Approximate values from a learned model for possibly hypothetical materials (not first-principles results):

Formula & Symmetry & Theory & Second-order elastic constant C$_{33}$ [GPa] \\
\hline
ScSe2 & P4/nmm & ML-r²SCAN & 160 \\
Sr$_2$CuZn$_4$Ga$_3$ & P-4m2 & ML-r²SCAN & 92 \\